Rough figures, taken from calculations and perturbed at random

With approximate HSE06, we obtain for W on Hf's site next to a vacancy of Hf in monoclinic HfO2 (remark: W_Hf–v_Hf(+2) can rearrange into a lower defect; the host may rearrange around W_Hf–v_Hf(+2); a lower state of W_Hf–v_Hf(+2) may be missing; the host may rearrange around W_Hf–v_Hf(+1); W_Hf–v_Hf can rearrange into a lower defect) a E(+2/+1) − E_VBM of 0.71 eV.
Calculations on the Cl_C-Si_C complex in 4H-SiC (P63mc) with approximate HSE06 yield a pair binding energy (Cl_C(+1) + Si_C(0) → Cl_C–Si_C(+1)) of 0.1 eV.
With approximate HSE06, we obtain for B at a site normally held by Si paired with the B-on-Si substitution at nearest-neighbour distance in diamond cubic Si a pair binding energy at total charge 0 of -0.61 eV.
With approximate HSE06, we obtain for the N_O-Zr_Al pair in alpha-Al2O3 (R-3c) a ε(+1/0) referenced to the valence band edge of 2.14 eV.
Calculations on N occupying one O site directly beside Ga at a site normally held by Hf in HfZrO4 (Pc) (an ordered alloy) with approximate HSE06 (remark: Ga_Hf–N_O(+4) has rearranged away from the named sites) yield a +4/+3 level relative to the VBM of 0.51 eV.